Estimates, from a fitted model

Columns: ML-estimated band gap [eV]; ML-estimated bulk modulus K [GPa]; ML-estimated elastic modulus [GPa]; ML-estimated melting point [K]; ML-estimated total thermal conductivity [W/(cm K)]
AgO7S2Ta | 3.62 39.0 71 963 0.0145
tetragonal IOTb (P4/nmm, tetragonal) | 4.45 40.1 58 1723 0.0283
CrGdO6S | 3.67 102 123 1618 0.0349
Cs3Ru0.8Ir0.2N6O12 | 2.06 21.5 26.1 594 0.0117
Rb2BaNb2Te11 | 0.80 20.0 27.3 1013 0.0102
Ir0.9Sb0.8316P0.0084Se | 1.01 147 200 1764 0.074
Cs2Ge3O8Sr | 4.92 49.7 66 1398 0.0140
Be0.99Cd0.01S (F-43m) | 4.27 106 155 2343 0.62
CdLi2Se4Si | 2.82 42.8 41.1 1121 0.0166
La4Fe(BiTe5)2 | 0.16 41.9 56 1346 0.0068
As2K7S11V | 2.08 18.2 20.7 841 0.0079
Ag2S4Si0.5Ge0.5Zn | 2.76 65 58 1193 0.00482
Na4S4Ti | 2.70 26.2 31.0 1061 0.0167
CaGe0.2Si0.8N2 | 4.48 145 196 1940 0.065
Bi2S0.15Se2.85 | 0.53 39.6 47.2 962 0.0077
InHg4As3.34Br2.66 | 1.63 27.6 33.5 680 0.0055
Ga2S4Y | 2.83 54 68 1355 0.0220
strontium nitride | 0.99 61 69 1527 0.0241
Al2MgSe4 | 3.46 44.3 58 1368 0.0254
Ti1.6Co0.4CuS4 | 0.34 94 96 1317 0.0119
CdO4Sc2 | 4.60 171 165 2269 0.072
Eu2H3I0.94Br0.06 | 2.03 28.6 51 1088 0.0233
Nd2PS2Se3Zn | 1.92 63 77 1407 0.0106
K3Cd1.92Ca0.08F7 | 6.76 45.7 47.3 1098 0.0177
TmScO3 | 5.89 176 230 2396 0.0292
NaTi2BiS1.8O4.2 | 1.75 77 107 1276 0.0147
Nd0.6Yb0.4AuS | 0.73 82 89 1640 0.0124
LuSb0.75Ta0.25O4 | 4.40 175 194 2070 0.0307
Cs3F9Tb2 | 9.32 29.8 36.2 1159 0.0123
SbSeH0.08Br0.92 | 1.86 20.5 24.6 616 0.0074
MnAlF10 | 3.05 17.7 32.7 357 0.0183